Estimates for ideal, clean interfaces

ML-predicted r2SCAN+rVV10 run on VN (100) [Fm-3m]/NaCl (110) [Fm-3m] interface (remark: this method failed a lab check: work of separation) finished: W_sep = 0.4 J/m²